Surrogate-model predictions

surrogate r²SCAN+rVV10 run on Cmce Ba2PdF6(100) on F-43m ZrCoBi(100) finished: ideal work of separation = 1.55 J m-2
surrogate r²SCAN+rVV10 run on In(001)/LuIr2(100) junction finished: ideal work of separation = 2.7 J m-2
surrogate r²SCAN+rVV10 run on Fm-3m VH2(110) on I-42d CuInS2(101) (remark: this method failed a lab check: work of separation) finished: ideal work of separation = 1.3 J m-2
surrogate r²SCAN+rVV10 run on Cu(100)/MgTe2O5(001) junction (remark: this method failed a lab check: work of separation) finished: ideal work of separation = 0.58 J m-2
surrogate r²SCAN+rVV10 run on Ir(111) on Zr-ended SrZrO3(101) (orthorhombic perovskite structure) (remark: this method failed a lab check: a work of adhesion's change between two substrates) finished: ideal work of separation = 1.48 J m-2
surrogate r²SCAN+rVV10 run on Pm-3m HfRu(100) on P63/mmc Tc(0001) finished: ideal work of separation = 4.73 J m-2
surrogate r²SCAN+rVV10 run on Cr3Si(110)/Pt2Ge3(100) junction finished: ideal work of separation = 4.61 J m-2
surrogate r²SCAN+rVV10 run on MnSb(10-10)/LiBr(100) junction (remark: this method failed a lab check: work of separation) finished: ideal work of separation = 0.22 J m-2
surrogate r²SCAN+rVV10 run on Sr2ZnN2(001)/CaF2(111) junction finished: ideal work of separation = 0.46 J m-2
surrogate r²SCAN+rVV10 run on Pnma Ru2Si(001) on P63/mmc Nb2GaC(0001) finished: ideal work of separation = 5.15 J m-2
surrogate r²SCAN+rVV10 run on Ni3Si(100)/HfS3(001) junction (remark: this method failed a lab check: work of separation) finished: ideal work of separation = 2.24 J m-2
surrogate r²SCAN+rVV10 run on YbSi2(11-20)/LaOF(101) junction (remark: this method failed a lab check: work of separation) finished: ideal work of separation = 1.18 J m-2
surrogate r²SCAN+rVV10 run on InBi(001)/AgCd2GaS4(100) junction (remark: this method failed a lab check: work of separation) finished: ideal work of separation = 0.54 J m-2
surrogate r²SCAN+rVV10 run on Sc(0001) on KCl(001) (rock salt structure) (remark: this method failed a lab check: a work of adhesion's change between two substrates) finished: ideal work of separation = 0.47 J m-2
surrogate r²SCAN+rVV10 run on F-43m AlP(110) on Cmcm InI(001) finished: ideal work of separation = 0.55 J m-2
surrogate r²SCAN+rVV10 run on P42/mnm GeO2(100) on Pnma SrZnO2(001) finished: ideal work of separation = 1.32 J m-2
surrogate r²SCAN+rVV10 run on Al(001) deposited on BaF2(111) (fluorite type) (remark: this method failed a lab check: a work of adhesion's change between two substrates) finished: ideal work of separation = 0.49 J m-2
surrogate r²SCAN+rVV10 run on K2S(111)/ZnSiO3(100) junction finished: ideal work of separation = 1.2 J m-2
surrogate r²SCAN+rVV10 run on MgB2(10-11)/WSe2(0001) junction (remark: this method failed a lab check: work of separation) finished: ideal work of separation = 0.58 J m-2
surrogate r²SCAN+rVV10 run on Ni(100)/LaB6(111) junction finished: ideal work of separation = 2.98 J m-2
surrogate r²SCAN+rVV10 run on NbSe2(0001)/Zn2SnO4(101) [spinel (111)] junction (remark: this method failed a lab check: work of separation) finished: ideal work of separation = 0.7 J m-2
surrogate r²SCAN+rVV10 run on I-42m Cu2ZnSiTe4(110) on Fm-3m SrCl2(110) finished: ideal work of separation = 0.39 J m-2
surrogate r²SCAN+rVV10 run on SrHg(100)/Cu6Sn5(001) junction finished: ideal work of separation = 1.75 J m-2
surrogate r²SCAN+rVV10 run on La(001) deposited on RuB2(210) (ruthenium diboride type) (remark: this method has passed no lab check, and failed one on pairs that react) finished: ideal work of separation = 3.07 J m-2